# Surrogate-model predictions for possibly hypothetical materials

At the ML-r2SCAN level, La8Ga2Mo26PbAu (P4mm) shows a spin polarisation of current of 0 %. According to ML-r2SCAN, NaLi$_{3}$Mn$_{3}$Pt$_{8}$W$_{3}$ (Pnma) has a spin polarisation of current of 8 %. At the ML-r2SCAN level, Ni$_{2}$Sn (Cmcm) shows a spin polarisation of current of 28 %. According to ML-r²SCAN+U, Ba$_{2}$CoRhO$_{6}$ (I4/mmm) has a spin polarisation of current of -97 %.